Surrogate-model predictions

At the ML-predicted r2SCAN+rVV10 level, ThOS (001) [P4/nmm]/MoSe2 (0001) [P6_3/mmc] shows an ideal work of separation of 0.28 J/m2. At the ML-predicted r2SCAN+rVV10 level, Al (100) [Fm-3m]/CrN (100) [Fm-3m] (remark: this method failed a lab check: work of separation) shows an ideal work of separation of 1.41 J/m2. At the ML-predicted r2SCAN+rVV10 level, Nb4O5 (101) [P4_2/nmc]/ZrPtGe (001) [Pnma] shows an ideal work of separation of 2.9 J/m2. At the ML-predicted r2SCAN+rVV10 level, HfS2 (0001) [P-3m1]/CsS (011) [Immm] shows an ideal work of separation of 0.31 J/m2. According to ML-predicted r2SCAN+rVV10, Fm-3m Ca(111) on P4/mmm TiAl(001) has an ideal work of separation of 1.94 J/m2. At the ML-predicted r2SCAN+rVV10 level, MgTe (10-10) [P6_3mc]/SrAgP (10-12) [P6_3/mmc] shows an ideal work of separation of 0.84 J/m2. According to ML-predicted r2SCAN+rVV10, P4/mcc TaTe4(110) on Pm-3m ZrRh3(110) has an ideal work of separation of 2.14 J/m2. At the ML-predicted r2SCAN+rVV10 level, TiH2 (112) [I4/mmm]/TmNiSb (110) [F-43m] (remark: this method failed a lab check: work of separation) shows an ideal work of separation of 2.23 J/m2. At the ML-predicted r2SCAN+rVV10 level, Pbcn FeAl3Si2(001) on Fm-3m Au(110) shows an ideal work of separation of 3.33 J/m2. At the ML-predicted r2SCAN+rVV10 level, Li (100) [Im-3m]/SrWO4 (001) [I4_1/a] (remark: this method failed a lab check: work of separation) shows an ideal work of separation of 0.81 J/m2. According to ML-predicted r2SCAN+rVV10, CaAg (111) [Cmcm]/Ti3Se4 (10-10) [P6_3/m] has an ideal work of separation of 1.25 J/m2. According to ML-predicted r2SCAN+rVV10, BaTiO3 (010) [Amm2]/RbMnF3 (100) [Pm-3m] has an ideal work of separation of 1.17 J/m2. According to ML-predicted r2SCAN+rVV10, Pm-3m TiRe(100) on Fm-3m BaSe(100) (remark: this method failed a lab check: work of separation) has an ideal work of separation of 1.46 J/m2. At the ML-predicted r2SCAN+rVV10 level, ScS (100) [Fm-3m]/Dy (10-10) [P6_3/mmc] shows an ideal work of separation of 1.37 J/m2. At the ML-predicted r2SCAN+rVV10 level, InBi (001) [P4/nmm]/BAs (100) [F-43m] (remark: this method failed a lab check: work of separation) shows an ideal work of separation of 0.88 J/m2. According to ML-predicted r2SCAN+rVV10, Ti2AlC (0001) [P6_3/mmc]/LaVO4 (010) [P2_1/c] (remark: this method failed a lab check: work of separation) has an ideal work of separation of 2.64 J/m2. According to ML-predicted r2SCAN+rVV10, RbAu (100) [Pm-3m]/InGaAs2 (001) [P-4m2] [zincblende (100)] has an ideal work of separation of 0.98 J/m2. At the ML-predicted r2SCAN+rVV10 level, a Ga (010)/NiGe (011) (MnP structure) stack (remark: this method has passed no lab check, and failed one on pairs that react) shows an ideal work of separation of 2.03 J/m2. According to ML-predicted r2SCAN+rVV10, ScGe2 (010) [Cmcm]/Nb5Se4 (110) [I4/m] has an ideal work of separation of 1.47 J/m2. At the ML-predicted r2SCAN+rVV10 level, YB2 (10-10) [P6/mmm]/BAs (110) [F-43m] (remark: this method failed a lab check: work of separation) shows an ideal work of separation of 2.83 J/m2. According to ML-predicted r2SCAN+rVV10, Pnma IrGe(101) on P-6m2 TaN(10-11) has an ideal work of separation of 4.16 J/m2. At the ML-predicted r2SCAN+rVV10 level, TaO2 (110) [P4_2/mnm]/SrZrO3 (100) [Pm-3m] (remark: this method failed a lab check: work of separation) shows an ideal work of separation of 2.08 J/m2. According to ML-predicted r2SCAN+rVV10, Fm-3m Co2MnSi(111) on Pm-3m SrHg(110) has an ideal work of separation of 2.36 J/m2. According to ML-predicted r2SCAN+rVV10, NdRhO3 (100) [Pnma]/Cu3NbS4 (110) [P-43m] has an ideal work of separation of 1.42 J/m2. At the ML-predicted r2SCAN+rVV10 level, TaN (10-10) [P-6m2]/RbN3 (001) [I4/mcm] (remark: this method failed a lab check: work of separation) shows an ideal work of separation of 0.34 J/m2. According to ML-predicted r2SCAN+rVV10, Pbcn FeAl3Si2(001) on Immm V3B4(001) has an ideal work of separation of 4.54 J/m2. According to ML-predicted r2SCAN+rVV10, Ta6S (001) [C2/c]/Pd3S (001) [Cmcm] has an ideal work of separation of 4.65 J/m2. According to ML-predicted r2SCAN+rVV10, a Sc (0001)/B-terminated ScB2 (11−21) (aluminium diboride structure) stack (remark: this method has passed no lab check, and failed one on pairs that react) has an ideal work of separation of 4.67 J/m2. According to ML-predicted r2SCAN+rVV10, I4/m Nb5Te4(100) on Pm-3m Ni3Ge(110) has an ideal work of separation of 1.79 J/m2. According to ML-predicted r2SCAN+rVV10, PtO2 (110) [Pnnm]/CdTe (100) [F-43m] has an ideal work of separation of 1.62 J/m2. At the ML-predicted r2SCAN+rVV10 level, TiIr3 (111) [Pm-3m]/Sr2ZnN2 (001) [I4/mmm] (remark: this method failed a lab check: work of separation) shows an ideal work of separation of 1.2 J/m2. According to ML-predicted r2SCAN+rVV10, YIr2 (110) [Fd-3m]/ZrSiSe (001) [P4/nmm] has an ideal work of separation of 1.79 J/m2.